Estimated by a model fitted to DFT

{"formula": "Fm-3m YSe(100)/P63/mmc MnTe(10-10) interface", "xc": "ML-predicted r2SCAN+rVV10", "remark": "this method failed a lab check: work of separation", "work of separation (WoS) [J/m2]": 0.71}
{"formula": "F-43m GaSb(110)/Fdd2 Sr3P4(110) interface", "xc": "ML-predicted r2SCAN+rVV10", "work of separation (WoS) [J/m2]": 0.81}
{"formula": "Fm-3m LaTe(100)/P-3m1 SnSe2(0001) interface", "xc": "ML-predicted r2SCAN+rVV10", "remark": "this method failed a lab check: work of separation", "work of separation (WoS) [J/m2]": 1.54}
{"formula": "Fd-3m TiW(111) [bcc (111)]/I41md TaAs(101) interface", "xc": "ML-predicted r2SCAN+rVV10", "work of separation (WoS) [J/m2]": 3.76}
{"formula": "P-6m2 TaN(10-10)/C2/m CuAl(11-2) interface", "xc": "ML-predicted r2SCAN+rVV10", "work of separation (WoS) [J/m2]": 2.08}
{"formula": "F-43m BeTe(110) on Cc Cu2SnS3(010)", "xc": "ML-predicted r2SCAN+rVV10", "work of separation (WoS) [J/m2]": 1.38}
{"formula": "Cmcm NiB(010)/R-3m B13C2(01-15) interface", "xc": "ML-predicted r2SCAN+rVV10", "work of separation (WoS) [J/m2]": 2.64}
{"formula": "P63/mmc LaSeF(10-10)/Fm-3m LaN(100) interface", "xc": "ML-predicted r2SCAN+rVV10", "work of separation (WoS) [J/m2]": 0.52}